These calculated values have been blurred a little, so none is exact

## MoS2 (space group P63/mmc), Cl migration by the vacancy mechanism, bulk 2H, on S's site, paired with a vacancy of S, charge +1
approximate HSE06 results
remark: In r2SCAN, at the highest saddle, a mostly empty level lies below the host's valence edge, so the defect may not quite hold this charge there
kinetic barrier to long-range diffusion (within the (0 0 1) plane): 3.02 eV

## BN, P_int in charge state +1, hexagonal, unpaired electrons: 2
approximate HSE06 results
migration enthalpy (within the (0 0 1) plane): 0.34 eV